Machine-learning estimates, not calculations

At the ML-estimated r²SCAN+rVV10 level, a D8m W5Si3(110)/rhombohedral HgIn(01-12) junction shows a work of separation W_sep of 2.34 J m-2.
At the ML-estimated r²SCAN+rVV10 level, a rhombohedral BaSnF6(10-10)/cubic CaO(100) junction shows a work of separation W_sep of 0.45 J m-2.
According to ML-estimated r²SCAN+rVV10, Ir(001) on a MnP-structured PdSi(011) substrate (remark: this method has passed no lab check, and failed one on pairs that react) has a work of separation W_sep of 4.43 J m-2.
According to ML-estimated r²SCAN+rVV10, a hexagonal Mg(0001)/tetragonal CuAl2(211) junction has a work of separation W_sep of 1.74 J m-2.
At the ML-estimated r²SCAN+rVV10 level, a rhombohedral NiS(02-21)/tetragonal V3B2(100) junction shows a work of separation W_sep of 4.24 J m-2.
At the ML-estimated r²SCAN+rVV10 level, I4mm Pb2ZrTiO6(100) [perovskite (110)] on Fm-3m LaP(100) shows a work of separation W_sep of 1.12 J m-2.
At the ML-estimated r²SCAN+rVV10 level, Fm-3m Pb(100) on Fm-3m Co2FeAl(111) shows a work of separation W_sep of 2.44 J m-2.
According to ML-estimated r²SCAN+rVV10, a tetragonal Nb4N5(100)/monoclinic Ni5Ge3(100) junction has a work of separation W_sep of 2.58 J m-2.